At the ML-r2SCAN level, Sr8Sn3Ge in Pnma shows a static dielectric constant ε0 of 24.7.

At the ML-r2SCAN and r2SCAN+rVV10 level, Ga₆InSb₅As₂ in #215 shows a static dielectric constant ε0 of 16.5.